Surrogate-model predictions for known or invented materials:

1. amorphous Ta36Si30Y24Sr10 oxide: ML-HSE06 hybrid DFT (remark: a learned potential made the glass) estimated energy gap including band tails 5.12 eV